Every entry in this file is a machine-learned estimate of what the listed functional would return, not a calculated or measured result. Some random noise has been added.

Question: For Mg substituting for Mo immediately neighbouring an added Mn atom on top of the layer in monolayer MoSe2, what is the neutral-pair binding energy in surrogate HSE06? Answer: 2.37 eV.
The surrogate HSE06 prediction for the defect-pair binding energy of a single F interstitial and Bi on a host lattice site on neighbouring sites in germanium (remark: all defects neutral) is 1.7 eV.
Surrogate r2SCAN puts the segregation energy per atom (most stable interface position minus a position inside the semiconductor) for substitutional Sn on the Si site in the interfacial region of Nb4N5/Si(001) (remark: an idealized interface) at about -0.1 eV.
If you need the interstitial trapping energy for silicon containing one Na atom in an interstitial position attached to a complex of one vacancy and four C on adjoining lattice sites (remark: all defects neutral), surrogate HSE06 gives about 4.8 eV.
Here the neutral-pair binding energy (positive when the pair is more stable than its separate neutral parts) for interstitial Au next to Cu on the Ge sublattice in SiGe, ordered as zinc blende (the real alloy is random) is given by surrogate HSE06 as about 1.8 eV.
Density functional theory with surrogate r2SCAN puts the dopant segregation energy (best interface site relative to the semiconductor interior, negative if the interface is preferred) for N on the Si sublattice at the interface between Ba and Si(001) (remark: an idealized interface) at -1.7 eV.
Surrogate r2SCAN puts the segregation energy per atom (most stable interface position minus a position inside the semiconductor) for the Ni interstitial at the boundary between Ge(001) and a film of RhGe (MnP type) (remark: an idealized interface) at -2.1 eV.
In the case of the W(110)/SiO2(0001) (quartz structure) junction incorporating 10.9 atoms/nm² of F (remark: this method failed a lab check: a work of adhesion's change between two substrates), the work of separation from surrogate r2SCAN+rVV10 is 0.3 J/m2.
